Surrogate-model predictions for possibly hypothetical materials

formula & space group & theory & result \\
\hline
trigonal K1 La3 Mg1 P10 Si3 & P$\bar{3}$m1 & ML-hybrid DFT (HSE06) & estimated energy band gap 0.85 eV \\
orthorhombic P4 Pt1 Sr3 (103) & Immm & ML-DFT (r2SCAN) & workfunction 3.36 eV \\